Neural-network predictions for known or invented materials (not simulated directly)

We ran ML-r2SCAN, quasi-harmonic to first order on Ge3 Hf1 S8 (P2_12_12_1) and found that its mean linear thermal expansion coefficient at room temperature from r2SCAN is 12.1 10⁻⁶/K. We ran ML-r2SCAN+rVV10 on Au1 Ga1 S2 (Fdd2) and found that its mean linear CTE at room temperature is 9.2 10⁻⁶/K.